Surrogate-model predictions

Compound  Space group  Case  Theory  Binding energy (positive if they attract) (Fermi level at the valence band's top) [eV]
4H-SiC  P63mc  first-neighbour pair formed by one Ag atom in place of a host C atom and N on the C sublattice  ML-predicted HSE06  -0.29